ML-r²SCAN+rVV10 predicts that amorphous Si62N31Zr7 oxynitride with 22% N (remark: a learned potential made the glass) has a density of 3.1 g/cm³. ML-r²SCAN+rVV10 predicts that amorphous Zr0.44Zn0.35Hf0.21Ox (remark: a learned potential made the glass) has a density of 6.5 g/cm³. ML-r²SCAN+rVV10 gives amorphous B0.42In0.41Na0.17Ox (remark: a learned potential made the glass) a density of 4.5 g/cm³. ML-r²SCAN+rVV10 predicts that amorphous indium tin gallium oxide (Sn/(In+Sn+Ga) = 0.33, Ga/(In+Sn+Ga) = 0.16) (remark: a learned potential made the glass) has a density of 6.6 g/cm³. ML-r²SCAN+rVV10 gives amorphous Hf0.53Zn0.25Nb0.22Ox (remark: a learned potential made the glass) a density of 7.6 g/cm³. ML-r²SCAN+rVV10 gives amorphous Mg0.32Sn0.23In0.24Si0.21Ox (remark: a learned potential made the glass) a density of 4.9 g/cm³. ML-r²SCAN+rVV10 gives amorphous silicon lanthanum oxynitride (Si0.91La0.09O1.649N0.204) (remark: a learned potential made the glass) a density of 2.8 g/cm³. ML-r²SCAN+rVV10 gives amorphous Zr56Ni31Nb13 oxide (remark: a learned potential made the glass) a density of 5.5 g/cm³. ML-DFT-r2SCAN predicts that amorphous Ti0.48Ni0.37Hf0.15 (remark: a learned potential made the glass) has a density of 7.8 g/cm³. ML-r²SCAN+rVV10 gives amorphous La0.52Zr0.27Al0.21Ox (remark: a learned potential made the glass) a density of 5.5 g/cm³. ML-DFT-r2SCAN gives amorphous Fe0.67Zr0.22Si0.11 (remark: a learned potential made the glass) a density of 7.1 g/cm³. ML-DFT-r2SCAN predicts that amorphous Co72Fe12Zr10B6 (remark: a learned potential made the glass) has a density of 8.3 g/cm³.